Neural-network predictions (not simulated directly):

CaF$_8$Li$_2$Sn (I$\bar{4}$) | ML-r2SCAN shifted to the HSE06 gap | optical anisotropy Δn in the long-wavelength limit 0.0080
K2Zn2O3 (P-1) | ML-r²SCAN | cohesive energy per atom 3.42 eV atom⁻¹
Ba$_2$F$_2$NiSe$_2$ (P$\bar{6}$m2), at T = 300 K | ML-r²SCAN | percentage share of four-phonon interactions in the scattering of heat-conducting phonons 9.7
C18H54B2Ga2Si4 (P-1) | ML-r2SCAN+SOC | band gap E$_g$ including spin-orbit coupling (r2SCAN) 5.56 eV